Properties predicted by machine learning (not calculations):

compound & space group & system & functional & IP [eV] \\
\hline
BaAl2O4 & Pna21 & (110) surface & ML-r²SCAN & 4.79 \\
K7O2I3 & Cmmm & (010) surface & ML-r2SCAN+rVV10 & 2.86 \\